Within ML-r²SCAN with HSE06's shift, Zr₀.₅Hf₀.₂₉Si₀.₁₃Ga₀.₀₈ metallic glass (remark: a learned potential made the glass; this method failed a lab check) is found to have an estimated Tauc gap of 2.7 eV. Within ML-r²SCAN with HSE06's shift, a-SnZnInOx (Sn:Zn:In = 77:15:8) (remark: a learned potential made the glass; this method failed a lab check) is found to have an estimated Tauc gap of 2.1 eV.